Predictions of a model fitted to DFT (not first-principles results):

Task: estimate the ML-HSE06 result for substitutional Zr on the Y site in Y$_2$O$_2$S (diyttrium dioxide sulfide) (P$\bar{3}$m1) (remark: further charges may be stable).
Answer: (+/0) thermodynamic transition level above the valence band edge 3.69 eV

Task: estimate the ML-DD-RSH-CAM result for substitutional Ni on the Cd site in mercury cadmium telluride (HgCdTe$_2$) (Pmn2$_1$) (remark: further charges may be stable).
Answer: (+/0) thermodynamic transition level above the valence band edge 0.15 eV

Task: estimate the ML-r²SCAN with HSE06 band edges result for a H interstitial in Zn$_4$O(AsO$_4$)$_2$ (P2$_1$/c) (remark: further charges may be stable).
Answer: (+/0) thermodynamic transition level above the valence band edge 3.70 eV

Task: estimate the ML-HSE06 result for a H interstitial in Sr$_2$Fe$_3$BS$_8$ (Pmm2) (remark: further charges may be stable).
Answer: (+/0) thermodynamic transition level above the valence band edge 1.30 eV

Q: What does ML-HSE06 give for a vacant Ge site in SnGe$_5$Si (Cc) (remark: further charges may be stable)?
A: The (+/0) thermodynamic transition level above the valence band edge is 0.01 eV.

Task: estimate the ML-DD-RSH-CAM result for a vacant N site in CaCN$_2$ (calcium carbodiimide) (R$\bar{3}$m) (remark: further charges may be stable).
Answer: (+/0) thermodynamic transition level above the valence band edge 5.02 eV

Q: What does ML-r²SCAN with HSE06 band edges give for substitutional Er on the Cd site in Cu$_2$CdSiSeS$_3$ (Cm) (remark: further charges may be stable; 4f levels left out)?
A: The (+/0) thermodynamic transition level above the valence band edge is 2.01 eV.

Q: What does ML-r²SCAN with HSE06 band edges give for a native Ga interstitial in Ga$_2$S$_3$ (digallium trisulfide) (Cc) (remark: further charges may be stable)?
A: The (+/0) thermodynamic transition level above the valence band edge is 2.29 eV.

Q: What does ML-HSE06 give for B on C's site in ZnC2O4·4H2O (P3121) (remark: further charges may be stable)?
A: The (+/0) thermodynamic transition level above the valence band edge is 0.99 eV.

Q: What does ML-HSE06 give for substitutional Co on the Mg site in antifluorite magnesium methanide (remark: further charges may be stable)?
A: The (+/0) thermodynamic transition level above the valence band edge is 0.42 eV.

Task: estimate the ML-HSE06 result for substitutional N on the O site in gallium aluminum oxide (Ga$_7$AlO$_{12}$) (P$\bar{1}$) (remark: further charges may be stable).
Answer: (+/0) thermodynamic transition level above the valence band edge 1.07 eV

Task: estimate the ML-HSE06 result for a native F interstitial in LiNbF$_6$ (lithium hexafluoroniobate) (R$\bar{3}$) (remark: further charges may be stable).
Answer: (+/0) thermodynamic transition level above the valence band edge 1.52 eV